Estimates, from a fitted model

Each compound, then its ML-estimated C33 [GPa]
CaF6Sn (space group R-3) 36.3
EuIr2 264
neodymium orthoantimonate 248
Cr4Ge2NiTb 196
Cd2TiO4 216